Task: estimate the ML-r2SCAN result for Li2InAgCl4F2 (space group Pc).
Answer: electron effective mass m* 0.60 m_e

Task: estimate the ML-r2SCAN+U+rVV10 result for NiHfF6 (space group C2/m, monoclinic).
Answer: electron effective mass m* 23.8 m_e